The numbers that follow are not calculations or measurements: all are machine-learned estimates of what the specified method would give. Some random noise has been added.

Q: What is the estimated HSE06 pair binding energy (energy of the isolated neutral defects minus that of the neutral pair) for a pair of adjacent defects in AlN (P63mc) comprising one Sc atom in an interstitial position and B at a site normally held by Al? A: 2.40 eV.
Density functional theory with estimated HSE06 puts the neutral binding energy (referenced to the two isolated neutral defects, positive if pairing is favoured) for a vacancy left by a missing S atom and Bi substituting for Mo side by side in monolayer MoS2 at about 2.6 eV.
If you need the neutral-state binding energy for a pair of adjacent defects in Si3N4 comprising the V_N defect and Te at a site normally held by N, estimated HSE06 gives 2.9 eV.
If you need the binding energy (drop in energy from two distant neutral defects to one neutral pair) for Sc occupying one Mo site and P on the S sublattice side by side in bulk 2H-MoS2, estimated HSE06 gives 0.2 eV.
[estimated HSE06] The binding energy (cost of moving the two defects far apart, all species neutral) for ZrSiO4 (I41/amd) containing Se substituting for O and the Cu-on-Zr substitution as nearest neighbours is about 2.7 eV.
At the estimated HSE06 level, the defect binding energy (pair and separate parts all uncharged, positive means bound) for Ta occupying one W site in the first coordination shell of Sb occupying one S site in monolayer WS2 is about 0.4 eV.
For a system consisting of the 1NN complex of the Te vacancy with Ni occupying one Zn site in ZnTe (F-43m), the estimated HSE06 neutral complex binding energy is about 0.9 eV.
The pair binding energy (neutral charge states, negative if unbound) obtained with estimated HSE06 for substitutional Au on the Zr site directly beside Mn at an interstitial site in ZrSiO4 (I41/amd) is 5.5 eV.
The value we adopt for the estimated HSE06 pairing energy (isolated neutral defects minus neutral pair, positive if bound) of Cd occupying one Zn site paired with As at a site normally held by O at nearest-neighbour distance in ZnO is -0.21 eV.
